formula, space group, case, functional, remark, result
CuAs2, P21/c, -, ML-r2SCAN, -, mh* 0.43 m₀
Zn3Mg2SeS4, I-4m2, Mg vacancy, ML-DD-RSH-CAM, further charges may be stable, (0/-) defect level above the top of the valence band 1.79 eV